Values estimated by a neural network for materials that may not exist (not first-principles results).

With ML-r²SCAN, we obtain for Zr5Si3 on AlGaN2(000-1) an interfacial energy of 0.39 J/m^2.
Calculations on the Er/c-BN(110) interface with ML-r²SCAN yield an interfacial energy of 0.82 J/m^2.
With ML-r²SCAN, we obtain for the Eu/AlGaSb2(110) interface an interfacial energy of -2.60 J/m^2.
Calculations on the Er5Si3/O-terminated diamond(001) interface with ML-r²SCAN yield an interfacial energy of -5.34 J/m^2.
Calculations on the PtSi/6H-SiC(0001) interface with ML-r²SCAN yield an interfacial energy of 1.32 J/m^2.
Calculations on the Mo3Ge/GaN(0001) interface with ML-r²SCAN yield an interfacial energy of 1.82 J/m^2.
With ML-r²SCAN, we obtain for Ca2In on H-terminated diamond(110) an interfacial energy of -0.30 J/m^2.
Calculations on the TiNi3/SiGe(110) interface with ML-r²SCAN yield an interfacial energy of 0.67 J/m^2.
With ML-r²SCAN, we obtain for the TiGa3/InGaP2(001) interface an interfacial energy of 0.73 J/m^2.
With ML-r²SCAN, we obtain for ScZn on BeTe(110) an interfacial energy of -0.34 J/m^2.
Calculations on the AuPb2/Si(111) interface with ML-r²SCAN yield an interfacial energy of 0.61 J/m^2.
Calculations on Hf3Si2 on ZnO(000-1) with ML-r²SCAN yield an interfacial energy of -3.36 J/m^2.
Calculations on the Au2Bi/GaN(0001) interface with ML-r²SCAN yield an interfacial energy of 1.09 J/m^2.
Calculations on YAg on GaN(000-1) with ML-r²SCAN yield an interfacial energy of 0.22 J/m^2.
With ML-r²SCAN, we obtain for the Sc2Pt/Ge(111) interface an interfacial energy of -0.26 J/m^2.
With ML-r²SCAN, we obtain for Sr on O-terminated diamond(110) an interfacial energy of -1.63 J/m^2.